Predictions of a model fitted to DFT (not simulated directly)

Be13Sb in Fm-3c; ML-r2SCAN; resistivity at 300 K 16 μΩ cm
P3121 GaAsO4(01-12) on I-42d SiO2(100), fit 2; ML-r2SCAN+rVV10 with HSE06 band edges; valence offset (film less substrate) 0.1 eV
Ga7CdRb4F27 in F-43m, temperature: 300; ML-r2SCAN; mean lattice thermal conductivity with one isotope of each element at 300 K by the Boltzmann equation in r2SCAN 1.0 W/(m K)
amorphous gallium tantalum oxynitride (Ta/(Ga+Ta) = 0.36, N/(N+O) = 0.28); ML-r2SCAN+rVV10 (remark: a learned potential made the glass); formation energy -2.0 eV/atom
Hg3Ag in Pm-3m, (210) surface plane; ML-r2SCAN; surface energy 0.3 J/m²
GaLiGeS4 in I-4, Li monovacancy, in the growth that favours it most; ML-r2SCAN with HSE06 band edges (remark: further charges may be stable); formation energy with Fermi level in mid gap 0.3 eV
C5H6AgN3O3 in P1; ML-HSE06; predicted band gap 4.1 eV
VSc3F9 in C2/c; ML-r2SCAN; mean electron mass 6 electron masses
GdSi/4H-SiC(0001) contact; ML-r2SCAN; interface energy 1.9 J/m²
Zn3(PO4)2·2H2O in C2/c; ML-r2SCAN; mean electron mass 0.5 electron masses
SnMn3N in Pm-3m, (210) surface plane; ML-RPBE; adsorption energy of H by RPBE -0.3 eV
F-43m ZnSe(110) on Fm-3m PbTe(100); ML-r2SCAN+rVV10 with HSE06 band edges; valence offset (film less substrate) -0.9 eV